# Neural-network predictions (not calculations)

[ML-PBEsol] orthorhombic SrSc₄Al₁₀Zn₂Ag₂ (space group Pma2): phonon-limited resistivity at 300 K = 22 μΩ cm
[ML-r2SCAN] Ba5Cd4C3 (space group R-3m): phonon-limited resistivity at 300 K = 100 μΩ cm